Read every value below as a machine-learned estimate of what the stated method would give, not as a calculation or measurement. Some random noise has been added.

System: a pair made of an interstitial Sc atom and a Ni-for-Ge substitution in zincblende Si0.5Ge0.5 (atomically ordered alloy); functional: surrogate HSE06; association energy (neutral pair from neutral constituents, > 0 is attractive): 2.0 eV.
In the case of diamond-cubic Ge (Fd-3m) containing the oxygen interstitial attached to a cluster of four Sn substituted next to a vacancy (remark: all defects neutral), the stepwise interstitial binding energy from surrogate HSE06 is 1.4 eV.
Property: interstitial binding energy (relative to the existing neutral cluster and a distant neutral interstitial, positive if bound); system: a cluster of one Mg substituted next to a vacancy in Si after capturing an interstitial molybdenum atom; surrogate HSE06 value: about 2.20 eV.
The short answer is that the surrogate HSE06 interstitial binding energy (relative to the existing neutral cluster and a distant neutral interstitial, positive if bound) for a single manganese interstitial added to the Te2V cluster in α-germanium is 2.7 eV.
The value we adopt for the surrogate HSE06 pair binding energy (isolated defects minus complex) for neutral pair from neutral constituents of the Al(Si)–Pd(Ge) center in zinc-blende Si0.5Ge0.5 (ordered arrangement of the alloy atoms) is 0.4 eV.
At the surrogate HSE06 level, the E_bind (positive means attraction) for neutral pair from neutral constituents for the (La_{Ge}–Au_{Si}) defect complex in zinc-blende SiGe (ordered alloy phase) is 1.6 eV.
We consider the Mo-Hf pair (Mo_i–Hf_Si) in Si, for which the surrogate HSE06 Eb (neutral defects, energy released on pairing) is 1.7 eV.
The predicted binding energy (positive if they attract) (between neutral defects) for Mn(Ge)-Sc(Ge) in zinc-blende Si0.5Ge0.5 (F-43m, alloy in an ordered configuration), using surrogate HSE06, is 0.98 eV.
Method: surrogate HSE06; property: total binding energy (energy released on assembling the neutral cluster from isolated neutral defects); structure: the vacancy-dopant cluster SIn3V in diamond-cubic Ge (Fd-3m); value: 5.2 eV.
